Machine-learning estimates for real and hypothetical materials (not first-principles results)

Hf4CuZn3 [P4/mmm] | ML-r²SCAN | plasma frequency: 2.97 eV
Ti$_4$BaSe$_8$ [R$\bar{3}$m] | ML-r2SCAN+rVV10 | plasma frequency: 1.97 eV
La6Ni3Sn14Ru [Cmmm] | ML-r²SCAN | plasma frequency: 2.88 eV
Zr3Co2Si2 [Pbcm] | ML-r²SCAN | plasma frequency: 1.59 eV
Cr$_2$ZrMgSr [I$\bar{4}$m2] | ML-r²SCAN | plasma frequency: 2.41 eV
Er$_5$SbS$_4$ [Immm] | ML-r²SCAN | plasma frequency: 5.04 eV
Ag$_3$Rh$_2$Ti$_2$ [R$\bar{3}$m] | ML-r²SCAN | plasma frequency: 3.67 eV
Zn$_2$Rh$_3$W [P4/mmm] | ML-r²SCAN | plasma frequency: 5.75 eV
Al$_2$MnTi$_3$ [P4mm] | ML-r²SCAN | plasma frequency: 2.55 eV
Bi$_5$Sn$_{10}$Ag$_2$Li$_3$Te$_{12}$Se$_8$ [I4/mmm] | ML-r2SCAN+rVV10 | plasma frequency: 1.99 eV
NiBa$_2$As$_2$ [C2/m] | ML-r2SCAN+rVV10 | plasma frequency: 2.02 eV
YGa2Sn4 [Cmmm] | ML-r²SCAN | plasma frequency: 5.82 eV
Al$_5$Pd$_2$Sr [Immm] | ML-r²SCAN | plasma frequency: 5.13 eV
RhMo$_2$V$_5$ [I4/mmm] | ML-r²SCAN | plasma frequency: 4.99 eV
Al$_3$GaIr$_4$ [P4/mmm] | ML-r²SCAN | plasma frequency: 4.37 eV
SnPtTm [P$\bar{6}$2m] | ML-r²SCAN | plasma frequency: 3.25 eV